Sr24Zr5TiO36 (P-3), (11-20) surface by ML-DFT (r2SCAN) -> E_vac − E_VBM 4.02 eV
Ca2LaNbO6 (R3) by ML-HSE06 with spin-orbit coupling where it matters, over all directions -> effective mass of electrons 3.7 m_0
Br2Se (P1) by ML-r2SCAN+rVV10 -> m_h* 1.78 m_0
ordered Zr1.5Ti0.5Cu (P4mm), zirconium diffusion via vacancies, path: the easiest by ML-r2SCAN on a learned potential's paths -> migration energy barrier 0.60 eV